Neural-network predictions for known or invented materials (not simulated directly)

Q: What does ML-r²SCAN+rVV10 with HSE06 band edges give for tetragonal CuAl2(101) deposited on tetragonal PbTiO3(100) (remark: this method failed a lab check)?
A: The φ_Bn is 0.23 eV.

Q: What does ML-r2SCAN give for Sr4La4InSn2Ge8Pd6 [P3m1, No. 156]?
A: The plasma frequency is 3.03 eV.

Q: What does ML-r²SCAN with HSE06 band edges give for a Sc-for-Hf substitution in HfO2 [Pnma, No. 62] (remark: further charges may be stable)?
A: The E(0/-1) - E_VBM is 0.64 eV.

Q: What does ML-r2SCAN give for Ti5Na4O12 [P-3m1, No. 164]?
A: The enthalpy of formation is -2.97 eV atom⁻¹.

Q: What does ML-r2SCAN give for the (010) surface plane of Al2Mg3Ca [C2/m, No. 12]?
A: The surface energy γ is 0.82 J/m².

Q: What does ML-r2SCAN give for the (112) surface of PrAu2Fe2 [P4/nmm]?
A: The surface energy γ is 1.18 J/m².

Task: estimate the ML-BEEF-vdW, on RPBE's structures result for the (120) surface plane of Al2InTlAs4 [I-4, No. 82].
Answer: CO adsorption energy (BEEF-vdW) -0.47 eV

Q: What does ML-DD-RSH-CAM give for an I-for-Se substitution in SbSe2 [C2, No. 5] (remark: further charges may be stable)?
A: The E(+1/0) - E_VBM is 1.26 eV.